Compound	Theory	Remark	Work of separation [J/m²]
cubic aluminum(100) grown on cubic HfW₂(110)	ML-r2SCAN+rVV10	this method failed a lab check	4.4
cubic iridium(111) grown on orthorhombic FeAl₃Si₂(100), fit 3	ML-r2SCAN+rVV10	this method failed a lab check	4.6